Properties predicted by machine learning (not simulated directly)

We ran ML-r2SCAN on MgCo₅As in P4/mmm, No. 123 and found that its electron-phonon resistivity at 300 K is 25 μΩ-cm. When Sr₃Mn₉Fe₄O₂₅ in P1̄, No. 2 is calculated with ML-r2SCAN+U, the average electron effective mass is 3 mₑ. When amorphous iron-nickel-boron (79 at.% Fe, 11 at.% Ni and 10 at.% B) is calculated with ML-r2SCAN (remark: a learned potential made the glass), the energy of formation from the elements is 0.1 eV atom⁻¹. When migration of the Ba vacancy in MnBa₃ in Pm3̄m, No. 221 (path: the easiest) is calculated with ML-r2SCAN on a learned potential's paths, the activation barrier for hopping is 0.4 eV. When the GaAs₀.₆₈₇₅P₀.₂₅Sb₀.₀₆₂₅/Hg₀.₅₆₂₅Zn₀.₄₃₇₅S interface grown on ZnSe(001) is calculated with ML-HSE06+SOC (remark: this method failed a lab check), the CBM of the second layer relative to the first layer is -0.9 eV. When Ag₂MgSnSe₃S in I4̄m2, No. 119 is calculated with ML-r2SCAN+rVV10, the modulus of rigidity (G) is 13 GPa. When the (01-1) surface of Zn2(SO3)(SO4) in P1 is calculated with ML-r2SCAN, the surface energy σ is 0.4 J/m². When the Mg₂Sn₂Sb₃P(131̄) surface in C2, No. 5 is calculated with ML-RPBE, the RPBE adsorption energy of H is 0.0 eV. When Sc3PbN2 in P63/mmc is calculated with ML-r2SCAN, the estimated band gap is 0.0 eV. When Ca(N3)2 in Fddd is calculated with ML-r2SCAN, the effective hole mass is 4 mₑ. We ran ML-r2SCAN+rVV10 on the Fr₆SeI₄(112̄0) surface in R3̄c, No. 167 and found that its IP is 3.7 eV. We ran ML-r2SCAN on Cu₃AuZn in Pnma, No. 62 and found that its incompressibility is 147 GPa.